# Learned estimates of DFT results (not simulated directly)

orthorhombic BaB₂Se₄ in Cccm, #66 by ML-r²SCAN => enthalpy of formation -0.84 eV per atom
monoclinic YCuSnAs₄ in P2₁/c, #14 by ML-r2SCAN+rVV10 => enthalpy of formation -0.50 eV per atom
monoclinic Ca₁₈In₉Te₄Pd₄ in P2₁/m, #11 by ML-r2SCAN+rVV10 => enthalpy of formation -0.89 eV per atom
triclinic Ba₂Pd₄AuSn₃ in P1, #1 by ML-r²SCAN => enthalpy of formation -0.69 eV per atom